According to ML-HSE06 with spin–orbit coupling, the interface of InxGa1−xAs (x = 0.4375) with InxAl1−xP (x = 0.6875), pseudomorphic on GaAs(001) (remark: this method failed a lab check) has a CBO (In0.6875Al0.3125P − In0.4375Ga0.5625As) of 0.63 eV.